Predictions of a model fitted to DFT for possibly hypothetical materials.

- orthorhombic Hf3AlN (021) on orthorhombic BaSi2O5 (100): ML-r2SCAN+rVV10 (remark: this method failed a lab check) ideal work of separation 0.76 J/m^2
- cubic InP (100) on orthorhombic BaNb2O6 (001), fit 2: ML-r2SCAN+rVV10 (remark: this method failed a lab check) ideal work of separation 0.82 J/m^2
- cubic VN (100) on hexagonal BaAgSb (10-10): ML-r2SCAN+rVV10 (remark: this method failed a lab check) ideal work of separation 0.63 J/m^2
- P-6m2 NbN(10-11) on Fd-3m Ti2C(100): ML-r2SCAN+rVV10 (remark: this method failed a lab check) ideal work of separation 4.37 J/m^2
- cubic CsF (110) on cubic GaAs (110): ML-r2SCAN+rVV10 (remark: this method failed a lab check) ideal work of separation 0.43 J/m^2
- Fm-3m Pt(111) on Fm-3m MgO(100): ML-r2SCAN+rVV10 (remark: this method failed a lab check) ideal work of separation 1.01 J/m^2
- Ni3O (001) [Cmcm] on ε-GaSe (0001): ML-r2SCAN+rVV10 (remark: this method failed a lab check) ideal work of separation 0.79 J/m^2
- Pbam PbZrO3(001) on Pca21 PtSnS(010): ML-r2SCAN+rVV10 (remark: this method failed a lab check) ideal work of separation 0.67 J/m^2
- orthorhombic KAuO2 (011) on cubic Si (111): ML-r2SCAN+rVV10 (remark: this method failed a lab check) ideal work of separation 2.77 J/m^2
- cubic HfRu (100) on fcc Ni (111): ML-r2SCAN+rVV10 (remark: this method failed a lab check) ideal work of separation 4.34 J/m^2
- Cmcm YGe3(001) on Fm-3m CoSi2(111): ML-r2SCAN+rVV10 (remark: this method failed a lab check) ideal work of separation 2.09 J/m^2
- F-43m BeS(110) on Fddd RuAl2(101): ML-r2SCAN+rVV10 (remark: this method failed a lab check) ideal work of separation 0.90 J/m^2